Surrogate-model predictions

Calculations on a pair made of Hf on the O site and Cu incorporated on the Hf sublattice in monoclinic HfO2 with ML-estimated HSE06 (remark: shallow levels aren't counted) yield a trap level Et − Ev (+1/−1) of 3.75 eV.

With ML-HSE06, we obtain for a pair made of the Na interstitial and Sb incorporated on the Si sublattice in 4H-SiC a pairing energy for Fermi level at the valence band maximum (energy cost of separating the pair) of -0.39 eV.

With ML-predicted HSE06, we obtain for a pair made of Li incorporated on the Al sublattice and Fe incorporated on the Al sublattice in α-Al2O3 (R-3c) (remark: shallow levels aren't counted) a trap depth Ec − Et (0/−1) of 6.61 eV.

Calculations on Zr interstitial migration in GaN (q = +3) with estimated HSE06 yield a migration barrier of 1.63 eV.